Surrogate-model predictions

{"formula": "diamond cubic Si", "sg": "Fd-3m", "case": "interstitial Co next to interstitial Ni", "xc": "surrogate HSE", "remark": "shallow levels aren't counted", "transition level ε(+/0) measured from the VBM [eV]": 1.02}
{"formula": "sapphire (aluminium oxide)", "case": "tantalum–lanthanum defect pair (Ta(Al)–La(Al))", "xc": "ML-estimated HSE", "Eb ((La(Al)-Ta(Al))⁰ from La(Al)⁰ + Ta(Al)⁰, positive means attraction) [eV]": 0.47}
{"formula": "bixbyite yttrium(III) oxide", "sg": "Ia-3, cubic", "case": "tungsten interstitial migration, 1+ charge state", "xc": "ML-predicted HSE", "migration barrier [eV]": 1.71}
{"formula": "zinc-blende gallium monophosphide", "sg": "F-43m, cubic", "case": "manganese interstitial migration, neutral charge state", "xc": "surrogate HSE", "migration barrier [eV]": 0.53}